Output of a DFT surrogate for possibly hypothetical materials.

When NiAs2 deposited on Si(110) is calculated with ML-r2SCAN with HSE06 band edges (remark: this method failed a lab check), the Ec − EF at the interface is 0.56 eV.
When V2C on AlGaN2(10-10) is calculated with ML-r2SCAN with HSE06 band edges (remark: this method failed a lab check), the Ec − EF at the interface is 1.50 eV.
We ran ML-r2SCAN with HSE06 band edges on CaSi deposited on GaN(0001) (remark: this method failed a lab check) and found that its Ec − EF at the interface is 0.43 eV.
When VCoSi deposited on H-terminated diamond(111) is calculated with ML-r2SCAN with HSE06 band edges (remark: this method failed a lab check), the Ec − EF at the interface is 4.81 eV.
When MnSi on CdS(000-1) is calculated with ML-r2SCAN with HSE06 band edges (remark: this method failed a lab check), the Ec − EF at the interface is 0.32 eV.
When Pt2Sn3 deposited on diamond(111) is calculated with ML-r2SCAN with HSE06 band edges (remark: this method failed a lab check), the Ec − EF at the interface is 4.17 eV.
When Ta2Si deposited on β-Ga2O3(100) is calculated with ML-r2SCAN with HSE06 band edges (remark: this method failed a lab check), the Ec − EF at the interface is 0.28 eV.
We ran ML-r2SCAN with HSE06 band edges on TaPt2 on AlGaN2(10-10) (remark: this method failed a lab check) and found that its Ec − EF at the interface is 1.83 eV.
When NbAl3 deposited on Ge(001) is calculated with ML-r2SCAN with HSE06 band edges (remark: this method failed a lab check), the Ec − EF at the interface is 0.48 eV.
We ran ML-r2SCAN with HSE06 band edges on Ti3Cu4 deposited on 4H-SiC(000-1) (remark: this method failed a lab check) and found that its Ec − EF at the interface is 1.13 eV.
When ErH2 on GaP(110) is calculated with ML-r2SCAN with HSE06 band edges (remark: this method failed a lab check; 4f levels left out), the Ec − EF at the interface is 1.01 eV.
We ran ML-r2SCAN with HSE06 band edges on TaNi3 deposited on SiGe(110) (remark: this method failed a lab check) and found that its Ec − EF at the interface is 0.65 eV.